Please note that all values here are machine-learned estimates of the indicated method's results, not actual calculations or measurements. Some random noise has been added.

Checked the estimated r2SCAN+rVV10 impurity-modified work of separation for Rh(001) bonded to fluorite-type CaF2(111) with 0.40 ML of H in between (remark: this method failed a lab check: a work of adhesion's change between two substrates) and got 0.47 J/m².
Using estimated HSE06, we find that the stepwise interstitial binding energy for Cr at an interstitial site held at the vacancy-centred Be4V cluster in silicon (remark: all defects neutral) is 2.3 eV.
Method: estimated r2SCAN+rVV10; property: work of separation; structure: the Cr(110)/ZrN(110) (rock salt structure) junction incorporating an amount of B equivalent to 0.44 ML (remark: this method has passed no lab check, and failed one on pairs that react); value: about 4.33 J/m².
Estimated HSE06 predicts the pair stabilization energy (energy saved by combining two neutral defects into a neutral complex) for a single Sn atom replacing Si adjacent to the H interstitial in α-quartz SiO2 to be 0.8 eV.
